Predictions of a model fitted to DFT for real and hypothetical materials.

* GdBiOTe2 (space group P4/nmm, tetragonal): ML-r2SCAN+rVV10 mean sound velocity vm 1.89 km/s
* Ca2Pd6Al (space group R-3m, rhombohedral): ML-r2SCAN meta-GGA mean sound velocity vm 2.44 km/s
* Ba2SrBi10 (space group R3, rhombohedral): ML-r2SCAN+rVV10 mean sound velocity vm 1.22 km/s
* ordered MgTiAs1.5P0.5 (space group C2, monoclinic): ML-r2SCAN meta-GGA mean sound velocity vm 3.15 km/s
* Ti2Co3Ir6PtS20 (space group Pm): ML-r2SCAN+rVV10 mean sound velocity vm 3.10 km/s
* Ca2ScInSe5 (space group Cmc21, orthorhombic): ML-r2SCAN+rVV10 mean sound velocity vm 2.49 km/s
* Ba2PrGaSe5 (space group Cmc21, orthorhombic): ML-r2SCAN+rVV10 mean sound velocity vm 2.17 km/s
* Ca4AuAlCu2 (space group Amm2): ML-r2SCAN meta-GGA mean sound velocity vm 2.24 km/s
* SrCaTi2Ni (space group P4/mmm, tetragonal): ML-r2SCAN meta-GGA mean sound velocity vm 2.98 km/s
* SrY6S8 (space group Fm-3m, cubic): ML-r2SCAN+rVV10 mean sound velocity vm 3.91 km/s
* FrBaTaS4 (space group P21/m, monoclinic): ML-r2SCAN+rVV10 mean sound velocity vm 1.52 km/s
* YAg2Zn (space group Cmcm, orthorhombic): ML-r2SCAN meta-GGA mean sound velocity vm 1.85 km/s
* RhAl2 (space group Cmcm, orthorhombic): ML-r2SCAN meta-GGA mean sound velocity vm 4.22 km/s
* Sc4Co2CuGa (space group R-3m, rhombohedral): ML-r2SCAN meta-GGA mean sound velocity vm 3.60 km/s
* Tm3VO7 (space group P21/m, monoclinic): ML-r2SCAN meta-GGA mean sound velocity vm 3.42 km/s
* KRbNi3O4 (space group P-1, triclinic): ML-r2SCAN meta-GGA mean sound velocity vm 2.60 km/s
* SrZn2AlGe (space group I4mm, tetragonal): ML-r2SCAN meta-GGA mean sound velocity vm 3.20 km/s
* Sc2Ag3Pt (space group Pmm2): ML-r2SCAN meta-GGA mean sound velocity vm 2.02 km/s
* Na3Y3ScS8 (space group R-3m, rhombohedral): ML-r2SCAN meta-GGA mean sound velocity vm 3.18 km/s
* Ni2Ge3Pt3S8 (space group P4/mbm, tetragonal): ML-r2SCAN meta-GGA mean sound velocity vm 2.71 km/s
* MgPt2Ga (space group P63/mmc, hexagonal): ML-r2SCAN meta-GGA mean sound velocity vm 2.35 km/s
* La3SnSi (space group Cmcm, orthorhombic): ML-r2SCAN meta-GGA mean sound velocity vm 2.39 km/s
* WMg6Ag (space group P4/mmm, tetragonal): ML-r2SCAN meta-GGA mean sound velocity vm 3.14 km/s
* Zr4V4BPtS11 (space group P63/mmc, hexagonal): ML-r2SCAN meta-GGA mean sound velocity vm 3.82 km/s